Estimates, from a fitted model

For each compound: ML-estimated shear sound velocity [m/s]; ML-estimated Debye temperature [K]; ML-estimated Young's modulus [GPa]; ML-estimated bulk modulus [gigapascals]
InSTl2, 1048 110 26 32.1
cubic Cr2Tm (#227), 2126 280 100 97
Ag2Te0.95S0.05, 1226 150 36 59
CdN4Sr3Zr, 2982 350 120 86
Zr0.92Se0.08CoSn, 2929 350 190 132
Fe2V, 3457 490 240 203
Fe2GeLiNbO7, 3406 490 150 130
GaSnTe3, 1560 170 36 30.2
GeInO3, 2981 410 130 125
Ti2SiGe, 3961 530 210 136
CuRuSb2Zr2, 2793 320 170 124
Ag2S0.9Se0.1, 1148 150 28 60
Li0.77Ag0.23GaS2, 2575 320 59 50.1
Br12Cl8Co2K4Zr3, 1474 150 19 14.5
cubic LuPt0.96Co0.04Sb (#216), 2238 250 150 132
PtSbZr, 1972 240 120 140
As16Ge2Rb6SrZn16, 2080 230 52 40.6
Mg2Pd0.0049Si0.4851Sn0.5Bi0.01, 3618 430 90 48.1
As2BNa3, 2030 220 26 20.7
CaGe2MgO6, 3762 520 150 107
Mo3C, 3767 530 360 300
FPrTe, 2317 260 90 75